# Neural-network predictions (not simulated directly)

With ML-DFT-r2SCAN, we obtain for Tl2Nb8O21 (C2/m, no. 12) a hole effective mass mh* of 5.6 m₀.
With ML-DFT-r2SCAN, we obtain for Rb2Ge(PO4)2 (P-1, no. 2) an average electron effective mass of 0.62 m₀.
With ML-r2SCAN with HSE06 band edges, we obtain for the Te(As) defect in Mg4BeGe5As6P4 (C2/c, no. 15) (remark: further charges may be stable) a (+/0) defect level above the top of the valence band of 1.45 eV.
With ML-HSE06 on a learned potential's paths, we obtain for migration of the silicon interstitial in Ti3SiO8 (C2/c, no. 15) (ion charge: 2, path: the easiest) a migration barrier of 1.86 eV.
Calculations on KLa3Cu4O10 (Pm) with ML-DFT-HSE06 yield an estimated E_gap of 0.00 eV.
With ML-DFT-HSE06, we obtain for non-crystalline Si–As–Te–S (15 at.% Si, 27 at.% As, 45 at.% Te and 13 at.% S) (remark: a learned potential made the glass) an estimated band gap (tail states excluded) of 1.71 eV.
Calculations on Ca2CuWO6 (R3, no. 146) with ML-DFT-HSE06 yield a static dielectric constant ε0 of 22.9.
With ML-DFT-HSE06, we obtain for La11LuGa20O48 (F222) an estimated E_gap of 4.82 eV.
Calculations on YZnSbO (R-3m, no. 166) with ML-DFT-r2SCAN (remark: without LO-TO splitting) yield an ω_max(Γ) of 425 cm^-1.
With ML-GW (G0W0@r2SCAN), we obtain for Y6PtH10 (Pmn21, no. 31) an estimated E_gap of 1.09 eV.
With ML-DFT-r2SCAN, we obtain for V2Ge2O7 (P-1, no. 2) a bulk modulus K of 174 GPa.
Calculations on 1L-MoS2/W(110) with ML-r2SCAN+rVV10 with HSE06 band edges (remark: this method failed a lab check) yield a Schottky barrier Φn of 0.79 eV.
Calculations on a (013) slab of CaCu2ZnGa (Imm2, no. 44) with ML-DFT-r2SCAN yield a surface energy σ of 1.03 J/m2.
Calculations on La0.5Y0.5Al0.75Sc0.25O3/KTa0.75Nb0.25O3 on Sr0.5Ca0.5HfO3(001) with an ML model of a dielectric-dependent hybrid + SOC (remark: this method failed a lab check) yield a conduction-band edge of KTa0.75Nb0.25O3 above that of La0.5Y0.5Al0.75Sc0.25O3 of -3.04 eV.
Calculations on O migration by the vacancy mechanism in ThO2 (Fm-3m) (charge: -2, path: the easiest) with ML-r2SCAN on a learned potential's paths yield a migration barrier of 0.76 eV.
With ML-r2SCAN+rVV10, we obtain for C8H2Cu2N12O (C2/c, no. 15) a hole effective mass mh* of 7.3 m₀.
Calculations on P6322 Ni3N(0001) on Fm-3m SrSe(100) with ML-r2SCAN+rVV10 (remark: this method failed a lab check) yield a work of separation W_sep of 1.29 J/m2.
Calculations on LiBiSe2 (C2/c) with ML-r2SCAN+rVV10 yield a shear modulus of 22.9 GPa.
With ML-r2SCAN+rVV10, we obtain for 2L-SiAs2 (remark: this method failed a lab check) an ideal work of separation of 0.291 J/m2.
With ML-r2SCAN+rVV10, we obtain for non-crystalline W–H (74 at.% W and 26 at.% H, mass density 2.692 g cm⁻³) (remark: a learned potential made the glass) a modulus of elasticity in tension of 328 GPa.
With ML-r2SCAN+rVV10, we obtain for Ti3Zn2Co3Ni4Sb12 (R-3m) a formation energy per atom of -0.25 eV/atom.
Calculations on MgCrO4 (P1) (at 300 K) with ML-DFT-r2SCAN yield a kL (no isotope scattering) of 1.89 W/(m K).
With ML-r2SCAN+rVV10, we obtain for non-crystalline lanthanum hafnium scandium oxide (Hf/(La+Hf+Sc) = 0.21, Sc/(La+Hf+Sc) = 0.13) (remark: a learned potential made the glass) a per-atom formation energy of -3.75 eV/atom.
Calculations on NbSb2(10-1) [C2/m] grown on NbRh3(111) [Pm-3m] with ML-r2SCAN+rVV10 (remark: this method failed a lab check) yield a work of separation W_sep of 2.56 J/m2.